# Approximate values from a learned model for possibly hypothetical materials (not simulated directly)

Sc3Ni8Hf (space group P6_3/m) was studied in ML-r2SCAN, where its reflectance (λ = 550 nm) equals 61.9 %.

Within ML-r2SCAN, Ca4BAg (space group C2/c) is found to have a reflectance (λ = 550 nm) of 61.8 %.

Zn7InIr16Ru8 (space group P4/mmm) was studied in ML-r2SCAN, where its reflectance (λ = 550 nm) equals 69.4 %.

ScTiN2 (space group P6_3/mmc) was studied in ML-r2SCAN, where its reflectance (λ = 550 nm) equals 25.6 %.

Within ML-r2SCAN, LaMg4Al4Si2Pt (space group P3m1) is found to have a reflectance (λ = 550 nm) of 53.8 %.

Ti2CoB2 (space group Immm) was studied in ML-r2SCAN, where its reflectance (λ = 550 nm) equals 50.8 %.

Within ML-r2SCAN, OsSnAs (space group P2_1/c) is found to have a reflectance (λ = 550 nm) of 41.8 %.

NiSe (space group R-3m) was studied in ML-r2SCAN+rVV10, where its reflectance (λ = 550 nm) equals 62.5 %.

Within ML-r2SCAN, SrPtZnAl (space group R3m) is found to have a reflectance (λ = 550 nm) of 62.3 %.

Within ML-r2SCAN, Pt4InZn (space group P4/mmm) is found to have a reflectance (λ = 550 nm) of 59.3 %.

NdRh2Bi2 (space group P4/nmm) was studied in ML-r2SCAN, where its reflectance (λ = 550 nm) equals 47.5 %.

Within ML-r2SCAN, Ti4PdC2 (space group Cmcm) is found to have a reflectance (λ = 550 nm) of 43.8 %.